K2BaNb2O7 [P21]
functional: ML-r²SCAN shifted to the HSE06 gap
refractive index at 589 nm: 2.1

Hg2S2O7 [P3121]
functional: ML-r²SCAN+U shifted to the HSE06 gap
refractive index at 589 nm: 1.8

C6H12AsON3 [R3m]
functional: ML-r²SCAN+rVV10 shifted to the HSE06 gap
refractive index at 589 nm: 1.7

ILiBiCl6 [P-31c]
functional: ML-r²SCAN+rVV10 shifted to the HSE06 gap
refractive index at 589 nm: 2.3

Gd2YO3ClF2 [P4/nmm]
functional: ML-r²SCAN+rVV10 shifted to the HSE06 gap
refractive index at 589 nm: 1.9

FeCr(SeO4)2 [R3]
functional: ML-r²SCAN+U shifted to the HSE06 gap
refractive index at 589 nm: 2.0

Rb2ThBr4Cl4 [C2]
functional: ML-r²SCAN+rVV10 shifted to the HSE06 gap
refractive index at 589 nm: 1.8

Bi7ScTi16O44 [P1]
functional: ML-r²SCAN shifted to the HSE06 gap
refractive index at 589 nm: 2.4

BaHfWO6 [P1]
functional: ML-r²SCAN shifted to the HSE06 gap
refractive index at 589 nm: 2.0

Cs9Na3Be2Ga4P6 [P-1]
functional: ML-r²SCAN+rVV10 shifted to the HSE06 gap
refractive index at 589 nm: 3.0

Gd6BO6N3 [Cmcm]
functional: ML-r²SCAN shifted to the HSE06 gap
refractive index at 589 nm: 2.3

C21H15NS2 [P-1]
functional: ML-r²SCAN+rVV10 shifted to the HSE06 gap
refractive index at 589 nm: 2.1